These calculated values have been blurred a little, so none is exact.

System: the V_Ge–V_O pair in α-quartz GeO2 (P3_121) (remark: v_Ge–v_O can rearrange into a lower defect; v_Ge can rearrange into a lower defect); functional: approximate PBE0; binding energy ((V_Ge–V_O)^-2 from V_Ge^-2 + V_O^0, > 0 is attractive): 3.16 eV.
If you need the binding energy ((P_Se–H_i)^0 from P_Se^-1 + H_i^+1, > 0 is attractive) for the P_Se–H_i pair in 2H-WSe2, approximate HSE06 gives 1.6 eV.
In the case of the Ge_Al–Ti_Al pair in 2H-AlN, the binding energy ((Ge_Al–Ti_Al)^+1 from Ge_Al^+1 + Ti_Al^0, > 0 is attractive) from approximate r2SCAN is about 0.52 eV.
For the binding energy ((Sc_Hf–Ta_Hf)^-4 from Sc_Hf^-1 + Ta_Hf^-3, > 0 is attractive) for the Sc_Hf–Ta_Hf pair in ordered Hf0.5Zr0.5O2 (Pc, ordered arrangement of the alloy atoms) (remark: some electrons of Sc_Hf–Ta_Hf(-4) may be the host's own; some electrons of Ta_Hf(-3) may be the host's own), the approximate PBE0 value is -0.6 eV.
The entry for the Nb_Mo–V_S pair in 2H-MoS2 records the approximate HSE06 binding energy ((Nb_Mo–V_S)^0 from Nb_Mo^-1 + V_S^0 + h⁺, > 0 is attractive) as about -0.2 eV.
The value we adopt for the approximate HSE06 binding energy ((P_Ge–P_Ge)^0 from P_Ge^-1 + P_Ge^+1, > 0 is attractive) of the P_Ge–P_Ge pair in α-quartz GeO2 (P3_121) (remark: the host may rearrange around P_Ge–P_Ge(0); the host may rearrange around P_Ge(-1)) is about 1.21 eV.
This section concerns the As_Ge–Ga_Ge pair in rutile GeO2, whose binding energy (n-type limit, EF = Ec, > 0 is attractive) in approximate HSE06 is 0.10 eV.
System: the F_i–F_i pair in Si-I; functional: approximate HSE06; binding energy ((F_i–F_i)^0 from F_i^-1 + F_i^+1, > 0 is attractive): about 1.4 eV.
The short answer is that the approximate PBE0 binding energy ((Hf_Zr–Nb_Zr)^0 from Hf_Zr^0 + Nb_Zr^0, > 0 is attractive) for the Hf_Zr–Nb_Zr pair in monoclinic ZrO2 (P2_1/c) is -0.11 eV.
The binding energy (EF = Ev + Eg/2, > 0 is attractive) obtained with approximate HSE06 for the C_N–Sc_Ga pair in wurtzite GaN is about -0.22 eV.
Here the binding energy ((Be_Ga–V_Ga)^-2 from Be_Ga^-1 + V_Ga^-1, > 0 is attractive) for the Be_Ga–V_Ga pair in zinc blende GaSb is given by approximate HSE06 as -0.72 eV.
Approximate r2SCAN binding energy ((Al_Hf–C_O)^+5 from Al_Hf^-1 + C_O^+6, > 0 is attractive) for the Al_Hf–C_O pair in ordered Hf0.5Zr0.5O2 (Pc, ordered arrangement of the alloy atoms) (remark: the host may rearrange around Al_Hf–C_O(+5); Al_Hf–C_O(+5) may not be converged; the host may rearrange around C_O(+6); C_O(+6) may not be converged): about 3.46 eV.
